Surrogate-model predictions for real and hypothetical materials (not simulated directly).

ML-r2SCAN gives NdP5O14 [P-1] (remark: without LO-TO splitting) a highest Γ-point phonon frequency of 1393 cm^-1.
ML-r²SCAN+rVV10 predicts that RbBiGeS4 [P21/c, monoclinic] (remark: without LO-TO splitting) has a highest Γ-point phonon frequency of 412 cm^-1.
ML-r2SCAN gives BaOs6O12 [P4/n, tetragonal] (remark: without LO-TO splitting) a highest Γ-point phonon frequency of 757 cm^-1.
ML-r²SCAN+rVV10 gives RbNaS [P4/nmm, tetragonal] (remark: without LO-TO splitting) a highest Γ-point phonon frequency of 241 cm^-1.
ML-r²SCAN+rVV10 gives CsThSbTe [R3m, rhombohedral] (remark: without LO-TO splitting) a highest Γ-point phonon frequency of 148 cm^-1.
ML-r²SCAN+U predicts that K2SrMnFeO7 [P-1] (remark: without LO-TO splitting) has a highest Γ-point phonon frequency of 822 cm^-1.
ML-r²SCAN+rVV10 gives GaGeSb [Imma] (remark: without LO-TO splitting) a highest Γ-point phonon frequency of 267 cm^-1.
ML-r2SCAN predicts that cubic Mg3B7O13Br boracite (remark: without LO-TO splitting) has a highest Γ-point phonon frequency of 1246 cm^-1.
ML-r²SCAN+U predicts that MgIn2VF6 [Fm-3m, cubic] (remark: without LO-TO splitting) has a highest Γ-point phonon frequency of 468 cm^-1.
ML-r2SCAN predicts that Al24CrW3 [Cmcm] (remark: without LO-TO splitting) has a highest Γ-point phonon frequency of 433 cm^-1.
ML-r²SCAN+U gives Sr2MnRhO6 [P21/m, monoclinic] (remark: without LO-TO splitting) a highest Γ-point phonon frequency of 697 cm^-1.
ML-r²SCAN+rVV10 gives FrCaP [P4/nmm] (remark: without LO-TO splitting) a highest Γ-point phonon frequency of 274 cm^-1.